formula, functional, remark, threshold voltage shift ΔV_th [V]
stack with a mixed oxide of germanium (50%) and lithium (50%) between amorphous SiO2 and amorphous HfO2 at a coverage of 3.6×10¹⁴ cations/cm², ML-r2SCAN meta-GGA, a learned potential made the glass; this method failed a lab check; the HfO2 is largely crystalline, -0.546
"(Sr,Be)O_x-inserted amorphous SiO2/HfO2 (inserted cations: 75% Sr, 25% Be)", ML-r2SCAN meta-GGA, a learned potential made the glass; this method failed a lab check; the HfO2 is largely crystalline, -0.956
"(Zr,Sc)O_x-inserted amorphous SiO2/HfO2 (inserted cations: 75% Zr, 25% Sc)", ML-r2SCAN meta-GGA, a learned potential made the glass; this method failed a lab check; the HfO2 is largely crystalline, -0.087
"(Be,Gd)O_x-inserted amorphous SiO2/HfO2 (inserted cations: 75% Be, 25% Gd)", ML-r2SCAN meta-GGA, a learned potential made the glass; this method failed a lab check; the HfO2 is largely crystalline, -0.089
amorphous SiO2/HfO2 with an oxide layer of 50% Lu and 50% Zr, ML-r2SCAN meta-GGA, a learned potential made the glass; this method failed a lab check; the HfO2 is largely crystalline, -0.143
"(Y,U)O_x-inserted amorphous SiO2/HfO2 (inserted cations: 75% Y, 25% U)", ML-r2SCAN meta-GGA, a learned potential made the glass; this method failed a lab check; the HfO2 is largely crystalline, -0.282
"(Sc,Ge)O_x-inserted amorphous SiO2/HfO2 (inserted cations: 75% Sc, 25% Ge)", ML-r2SCAN meta-GGA, a learned potential made the glass; this method failed a lab check; the HfO2 is largely crystalline, -0.119
"(Lu,Ti)O_x-inserted amorphous SiO2/HfO2 (inserted cations: 75% Lu, 25% Ti)", ML-r2SCAN meta-GGA, a learned potential made the glass; this method failed a lab check; the HfO2 is largely crystalline, -0.150
"(Be,Ga)O_x-inserted amorphous SiO2/HfO2 (inserted cations: 50% Be, 50% Ga)", ML-r2SCAN meta-GGA, a learned potential made the glass; this method failed a lab check; the HfO2 is largely crystalline, 0.127
amorphous SiO2/HfO2 stack with a layer of zirconium oxide, ML-r2SCAN meta-GGA, a learned potential made the glass; this method failed a lab check; the HfO2 is largely crystalline, -0.091
"(Dy,Ti)O_x-inserted amorphous SiO2/HfO2 (inserted cations: 75% Dy, 25% Ti)", ML-r2SCAN meta-GGA, a learned potential made the glass; this method failed a lab check; the HfO2 is largely crystalline, -0.279
"(Gd,Ac)O_x-inserted amorphous SiO2/HfO2 (inserted cations: 75% Gd, 25% Ac)", ML-r2SCAN meta-GGA, a learned potential made the glass; this method failed a lab check; the HfO2 is largely crystalline, -0.498
"(Mo,Hg)O_x-inserted amorphous SiO2/HfO2 (inserted cations: 75% Mo, 25% Hg)", ML-r2SCAN meta-GGA, a learned potential made the glass; this method failed a lab check; the HfO2 is largely crystalline, -0.533
stack with a mixed oxide of dysprosium (50%) and thulium (50%) between amorphous SiO2 and amorphous HfO2 at a coverage of 3.6×10¹⁴ cations/cm², ML-r2SCAN meta-GGA, a learned potential made the glass; this method failed a lab check; the HfO2 is largely crystalline, -0.316
"(Ba,La)O_x-inserted amorphous SiO2/HfO2 (inserted cations: 50% Ba, 50% La)", ML-r2SCAN meta-GGA, a learned potential made the glass; this method failed a lab check; the HfO2 is largely crystalline, -1.063
amorphous SiO2/HfO2 with an oxide layer of 75% In and 25% Al, ML-r2SCAN meta-GGA, a learned potential made the glass; this method failed a lab check; the HfO2 is largely crystalline, -0.096